Surrogate-model predictions

Calculations on a cubic AlP (110)/perovskite KMgH3 (110) junction with ML-r²SCAN+rVV10 yield a work of separation of 1.36 J/m^2.
With ML-r²SCAN+rVV10, we obtain for a cubic VN (100)/cubic CrN (100) junction (remark: this method failed a lab check: work of separation) a work of separation of 3.86 J/m^2.
Calculations on a SiO2 (100) (P41212)/ilmenite-type CaSnO3 (10-14) junction with ML-r²SCAN+rVV10 yield a work of separation of 2.4 J/m^2.
With ML-r²SCAN+rVV10, we obtain for a hexagonal Hf2S (0001)/hexagonal Sm (0001) junction a work of separation of 3.16 J/m^2.
Calculations on an antifluorite Na2O (111)/trigonal Pd3P2S8 (0001) junction with ML-r²SCAN+rVV10 yield a work of separation of 0.31 J/m^2.
With ML-r²SCAN+rVV10, we obtain for La (001) bonded to HfO2 (101) (tetragonal zirconia type) (remark: this method failed a lab check: a work of adhesion's change between two substrates) a work of separation of 1.4 J/m^2.
Calculations on a hexagonal Sm (0001)/cementite-type Cr3C (001) junction with ML-r²SCAN+rVV10 yield a work of separation of 3.66 J/m^2.
With ML-r²SCAN+rVV10, we obtain for an orthorhombic ScGe2 (010)/fcc Ag (111) junction a work of separation of 1.93 J/m^2.
With ML-r²SCAN+rVV10, we obtain for Fm-3m DyH2(111) on R3m MoS2(0001) (remark: this method failed a lab check: work of separation) a work of separation of 1.06 J/m^2.
Calculations on a bcc Mo (110)/orthorhombic KAuO2 (011) junction with ML-r²SCAN+rVV10 (remark: this method failed a lab check: work of separation) yield a work of separation of 3.73 J/m^2.
With ML-r²SCAN+rVV10, we obtain for W(110) on LaGaO3(010) (orthorhombic perovskite structure) (remark: this method failed a lab check: a work of adhesion's change between two substrates) a work of separation of 2.88 J/m^2.
With ML-r²SCAN+rVV10, we obtain for Pbcn FeAl3Si2(001) on F-43m TiPtGe(100) (remark: this method failed a lab check: work of separation) a work of separation of 3.37 J/m^2.
With ML-r²SCAN+rVV10, we obtain for Pm-3m ErMg(110) on P-4m2 Si3Ge(112) [diamond structure (110)] (remark: this method failed a lab check: work of separation) a work of separation of 3.03 J/m^2.
With ML-r²SCAN+rVV10, we obtain for a tetragonal CuAl2 (101)/rhombohedral Bi2Te3 (0001) junction (remark: this method failed a lab check: work of separation) a work of separation of 0.62 J/m^2.
With ML-r²SCAN+rVV10, we obtain for a fcc Cu (110)/rhombohedral PdCoO2 (0001) junction a work of separation of 4.22 J/m^2.
Calculations on a monoclinic Ta2Se3 (10-1)/hexagonal YB2 (10-11) junction with ML-r²SCAN+rVV10 yield a work of separation of 1.24 J/m^2.
With ML-r²SCAN+rVV10, we obtain for a hexagonal LiPd (10-11)/orthorhombic BaCu2Se2 (001) junction (remark: this method failed a lab check: work of separation) a work of separation of 2.19 J/m^2.
With ML-r²SCAN+rVV10, we obtain for Pm-3m MgPd(110) on P-43m Cu3TaSe4(110) (remark: this method failed a lab check: work of separation) a work of separation of 1.14 J/m^2.
With ML-r²SCAN+rVV10, we obtain for a cubic YPd3 (100)/chalcopyrite AgInTe2 (001) junction (remark: this method failed a lab check: work of separation) a work of separation of 2.19 J/m^2.
Calculations on Bi (0001) bonded to anti-CdI2-type Nb2C (01−12) with ML-r²SCAN+rVV10 (remark: this method has passed no lab check, and failed one on pairs that react) yield a work of separation of 1.89 J/m^2.
Calculations on C2/m NbSb2(10-1) on Fm-3m Cu(110) with ML-r²SCAN+rVV10 yield a work of separation of 1.95 J/m^2.
Calculations on P4/nmm ZrSiSe(001) on Fm-3m Au(111) with ML-r²SCAN+rVV10 yield a work of separation of 0.75 J/m^2.
With ML-r²SCAN+rVV10, we obtain for Re (0001) bonded to wolframite-type MgWO4 (010) (remark: this method failed a lab check: a work of adhesion's change between two substrates) a work of separation of 1.1 J/m^2.
With ML-r²SCAN+rVV10, we obtain for a tetragonal CuAl2 (101)/tetragonal CsAgO (110) junction (remark: this method failed a lab check: work of separation) a work of separation of 1.32 J/m^2.